Estimates, from a fitted model

For each compound: ML-estimated heat of formation [eV/atom]; ML-estimated Debye temperature [K]
SrCaH4, -0.62 432
La4ScHO8, -3.53 384
Yb$_{2}$Ir, -0.60 160
SbS$_{0.9596}$O$_{0.0834}$, -0.32 207
Tm$_{3}$N$_{1.45}$Rh$_{0.5}$, -1.36 285
Ca$_{2}$C, -0.19 379
NbBiTeBr6, -0.77 127
Al$_{2}$In$_{4}$Hg$_{2}$Se$_{11}$, -0.68 186